Estimates, from a fitted model

Columns: ML-estimated coefficient of thermal conductivity [W/(m K)]; ML-estimated incompressibility [GPa]
Li2ZrCuSn2, 20.1, 67
MgPdGa, 46.9, 95
K3(O4Se3)2, 1.31, 20.8
TbZn3As3, 2.52, 64
Ga2HgGeSe6, 0.79, 39.3
MgSiN2Yb0.019Ga0.001O0.03, 19.2, 182
Rb2Nd4O7, 1.45, 86
Cd8Sn3Ge, 22.6, 50
S2O5, 2.62, 9.2
K3Mn2Al3C6O22, 2.64, 51
Cd2Si, 7.4, 63
LiLaTi2Se6, 0.64, 53
Gd2TiSi2O9, 2.29, 140
RbPrTe2, 1.53, 27.2
SrCeLiS3, 1.51, 53
Mo3Pd2WS12, 13.4, 40.1
AgAuSe4, 1.04, 37.0
Y0.98Er0.02I3 (R-3, No. 148), 0.93, 13.0
Mn3Ti0.2Si1.8Te6, 1.44, 28.1
La3Al5O12, 6.8, 154
GeS0.9Se1.1, 3.05, 17.5
NbCu3Se2.13S1.87, 2.87, 42.0
RbLi4.6K0.4Te3, 1.61, 21.6
MgCoBi2F10, 1.05, 51